Surrogate-model predictions

formula; functional; remark; interfacial work of separation [J/m^2]
P63/mmc BN(0001) on Cmc21 Ge2ON2(100); ML-estimated r2SCAN+rVV10; -; 0.44
Bi2Ru2O7 (111) [Fd-3m]/LiGa (111) [Fd-3m] interface; ML-estimated r2SCAN+rVV10; -; 2.24
AuSn4 (110) [Ccce]/CdTe (100) [F-43m] interface; ML-estimated r2SCAN+rVV10; this method failed a lab check: work of separation; 0.69
TaGe2 (10-11) [P6222]/In (110) [I4/mmm] interface; ML-estimated r2SCAN+rVV10; -; 1.67
YGa2 (0001) [P6/mmm]/ScPd3 (111) [Pm-3m] interface; ML-estimated r2SCAN+rVV10; -; 2.95
Pm-3m ScPt3(100) on P-62m SrP(10-10); ML-estimated r2SCAN+rVV10; this method failed a lab check: work of separation; 2.59
Pd (111) [Fm-3m]/TiTe2 (0001) [P-3m1] interface; ML-estimated r2SCAN+rVV10; -; 1.69
VNi3 (001) [I4/mmm]/PdGe (011) [Pnma] interface; ML-estimated r2SCAN+rVV10; -; 3.26
SrNbO3 (100) [Pnma]/Cu3NbSe4 (110) [P-43m] interface; ML-estimated r2SCAN+rVV10; this method failed a lab check: work of separation; 1.16
SrPd5 (0001) [P6/mmm]/Tm (0001) [P63/mmc] interface; ML-estimated r2SCAN+rVV10; -; 4.59
BaNb4O6 (001) [P4/mmm]/Cu2ZnGeTe4 (001) [I-4] interface; ML-estimated r2SCAN+rVV10; this method failed a lab check: work of separation; 1.29
Be (10-11) [P63/mmc]/YNi2 (100) [Fd-3m] interface; ML-estimated r2SCAN+rVV10; -; 3.51